| compound | space group | method | surface energy [J/m²] |
|---|---|---|---|
| (130)-oriented Y<sub>3</sub>TaO surface | Cmcm | ML-r²SCAN+rVV10 | 1.3 |
| (015)-oriented Ra<sub>2</sub>SrCl<sub>6</sub> surface | Immm | ML-r²SCAN+rVV10 | 0.3 |